Estimates for ideal, clean interfaces

According to surrogate r2SCAN+rVV10, LaCu2(10-11) [P6/mmm]/Pb2ZrTiO6(100) [I4mm] [perovskite (110)] (remark: this method failed a lab check: work of separation) has a work of separation of 2.1 J/m².

According to surrogate r2SCAN+rVV10, NdCd(100) [Pm-3m]/Zr3O(10-11) [R-3c] has a work of separation of 2.7 J/m².

At the surrogate r2SCAN+rVV10 level, P-4m2 InGaAs2(100) [zincblende (110)] on C2/m BaBiO3(10-1) shows a work of separation of 1.7 J/m².

According to surrogate r2SCAN+rVV10, Ta2Se(001) [P4/nmm]/Pd7Se2(001) [P2_1/c] has a work of separation of 1.1 J/m².